Rough figures, taken from calculations and perturbed at random

According to approximate HSE06 hybrid DFT, a Hf vacancy adjacent to interstitial H in monoclinic HfO$_{2}$ (#14) (remark: the host may rearrange around v_Hf–H_i(-5); v_Hf–H_i(-5) may not be converged) has a (3−/5−) charge transition level above the VBM of 5.6 eV.

At the approximate HSE06 hybrid DFT level, Fe on Ga's site next to Mg on Ga's site in beta-Ga2O3 (C2/m) shows a (0/1−) charge transition level above the VBM of 1.42 eV.

According to approximate HSE06 hybrid DFT, S on C's site next to a vacancy of C in 4H-SiC (P63mc) has a (1+/0) charge transition level above the VBM of 1.66 eV.